Machine-learning estimates, not calculations

| Formula | Method | Remark | Work of separation W_sep [J m⁻²] |
|---|---|---|---|
| cubic TaC(100)/hexagonal SrP(10-10) interface | ML-predicted r2SCAN+rVV10 | this method failed a lab check: work of separation | 1.4 |
| hexagonal YB2(10-11)/rhombohedral SrZrN2(10-14) interface | ML-predicted r2SCAN+rVV10 | this method failed a lab check: work of separation | 1.1 |
| tetragonal Mo5Si3(110)/hexagonal TiSe(10-10) interface | ML-predicted r2SCAN+rVV10 | - | 2.6 |
| cubic ZnTe(111)B/orthorhombic CsS(010) interface | ML-predicted r2SCAN+rVV10 | - | 0.4 |
| P213 RuSi(100) on Immm Na2PtO2(001) | ML-predicted r2SCAN+rVV10 | - | 1.1 |
| P4/mmm MnIr(112) on Cmcm VB(111) | ML-predicted r2SCAN+rVV10 | - | 4.5 |
| hexagonal MnAs(10-11)/cubic Nb3Sn(111) interface | ML-predicted r2SCAN+rVV10 | - | 2.9 |
| Fm-3m Au(110) on Fm-3m Rh(100) | ML-predicted r2SCAN+rVV10 | - | 3.3 |
| Pm-3m LaPb3(110) on I4/mmm Pa(110) | ML-predicted r2SCAN+rVV10 | - | 2 |
| cubic Co2MnSi(111)/orthorhombic NbB(010) interface | ML-predicted r2SCAN+rVV10 | - | 5.2 |
| tetragonal NbP(001)/cubic ThRh3(100) interface | ML-predicted r2SCAN+rVV10 | - | 5.2 |
| tetragonal NbAs(103)/tetragonal ZrAl3(001) interface | ML-predicted r2SCAN+rVV10 | - | 2.2 |